Properties predicted by machine learning for materials that may not exist (not simulated directly).

We ran ML-DFT (r2SCAN) on Ga6(BO3)5F3 [P63/m] and found that its energy offset of the second conduction band from the first is 1.3 eV.